Surrogate-model predictions

Within ML-estimated r2SCAN+rVV10, Ia-3 AgSbF6(100) on Fm-3m RbBr(100) is found to have a W$_{sep}$ of 0.51 J/m2.

C49-type TiSi$_{2}$(010) with an AgMg(110) overlayer was studied in ML-estimated r2SCAN+rVV10 (remark: this method has passed no lab check, and failed one on pairs that react), where its W$_{sep}$ equals 2.07 J/m2.

Within ML-estimated r2SCAN+rVV10, Ti$_{5}$Se$_{4}$(100) [I4/m] on TaB(010) [Cmcm] is found to have a W$_{sep}$ of 2.27 J/m2.

TiB(101) with a TiAl(101) overlayer was studied in ML-estimated r2SCAN+rVV10 (remark: this method has passed no lab check, and failed one on pairs that react), where its W$_{sep}$ equals 3.71 J/m2.

Within ML-estimated r2SCAN+rVV10, In(110) [I4/mmm] on AlNbO$_{4}$(001) [C2/m] (remark: this method failed a lab check: work of separation) is found to have a W$_{sep}$ of 0.32 J/m2.

Within ML-estimated r2SCAN+rVV10, Ir(110) [Fm$\bar{3}$m] on ZnS(111)A [F$\bar{4}$3m] (remark: this method failed a lab check: work of separation) is found to have a W$_{sep}$ of 1.98 J/m2.

AlTi$_{4}$N$_{3}$(0001) [P6$_{3}$/mmc] on RbSmO$_{2}$(10$\bar{1}$4) [R$\bar{3}$m] was studied in ML-estimated r2SCAN+rVV10 (remark: this method failed a lab check: work of separation), where its W$_{sep}$ equals 1.55 J/m2.

Within ML-estimated r2SCAN+rVV10, LiZnN(100) [F$\bar{4}$3m] on BaTe(100) [Fm$\bar{3}$m] is found to have a W$_{sep}$ of 0.74 J/m2.

NiSb(0001) [P6$_{3}$/mmc] on CuTe(001) [Pmmn] was studied in ML-estimated r2SCAN+rVV10, where its W$_{sep}$ equals 1.49 J/m2.

HgF$_{2}$(100) [Fm$\bar{3}$m] on BaHCl(001) [P4/nmm] was studied in ML-estimated r2SCAN+rVV10, where its W$_{sep}$ equals 0.9 J/m2.

Within ML-estimated r2SCAN+rVV10, NiSi$_{2}$(111) [Fm$\bar{3}$m] on Ni$_{3}$B(010) [Pnma] is found to have a W$_{sep}$ of 4.85 J/m2.

Pm-3m Ni3Si(100) on Pm-3n V3Sn(100) was studied in ML-estimated r2SCAN+rVV10, where its W$_{sep}$ equals 4.86 J/m2.

Au(111) [Fm$\bar{3}$m] on Sr$_{2}$Ru$_{3}$O$_{10}$(100) [C2/m] was studied in ML-estimated r2SCAN+rVV10, where its W$_{sep}$ equals 0.66 J/m2.

HfRu(100) [Pm$\bar{3}$m] on MnS(100) [Fm$\bar{3}$m] was studied in ML-estimated r2SCAN+rVV10 (remark: this method failed a lab check: work of separation), where its W$_{sep}$ equals 2.61 J/m2.

Within ML-estimated r2SCAN+rVV10, NiAl(110) [Pm$\bar{3}$m] on Ag$_{2}$SeO$_{4}$(001) [Fddd] (remark: this method failed a lab check: work of separation) is found to have a W$_{sep}$ of 2.19 J/m2.

Within ML-estimated r2SCAN+rVV10, Fm-3m Co(100) on Pnma Na2S5(011) (remark: this method failed a lab check: work of separation) is found to have a W$_{sep}$ of 2.48 J/m2.